Crystal	Symmetry	System	Theory	Result
cubic Ir(110) on top of cubic CaS(100), lattice match 2	-	-	ML-r2SCAN+rVV10	interface dipole 2.09 eV
TiRuPdPt	Pmmm	-	ML-r2SCAN	formation energy with spin-orbit coupling -0.59 eV/atom
LaYGe4Ga2	P-6m2	-	ML-r2SCAN	states at Fermi level 0.319 per eV per atom
Y3CoO6	Cmc2_1	absolute temperature 300 K	ML-r2SCAN+U	four phonon percent of heat carrying phonons scattering 5.9
Yb3O4	P2/c	-	ML-r2SCAN	cohesive energy 5.99 eV/atom
ErCrO4Cl	C2/m	-	ML-r2SCAN	Debye temperature 307 K
YTm3S6	P2_1/m	-	ML-r2SCAN	highest polar longitudinal frequency 354 cm-1
CaSc4Fe5	I4/m	-	ML-r2SCAN+rVV10	interband ε2 (5 eV) 6.41
SbTePd2	Pmm2	-	ML-r2SCAN	net moment 0.000 μB per atom
Ca5CoO6	C2/m	-	ML-r2SCAN+U	lead of parallel spins over the best other order 0 meV per magnetic atom
La4IrGe	P2_1/m	-	ML-r2SCAN	lead of parallel spins over the best other order 1 meV per magnetic atom
Gd2ZnB4O10	P2_1/c	-	ML-r2SCAN+U	vibrational free energy (100 K) 100.5 meV/atom
Sr2Ni3GaAs4	P-4m2	-	ML-r2SCAN	daylight through a 10 nm film 40.3 %
Ba12Cu2Bi3As	P-4m2	-	ML-r2SCAN+rVV10	spin polarisation of current 14 %
V2Zn	Cmcm	-	ML-r2SCAN	colour CIELAB (L*) 79.2
AcHS	P63/mmc	-	ML-r2SCAN	isochoric specific heat at 298 K 0.215 J/(g K)